According to ML-hybrid DFT (HSE06), tetragonal Ba4Zr3O10 (I4/mmm) has an electronic dielectric constant of 4.06.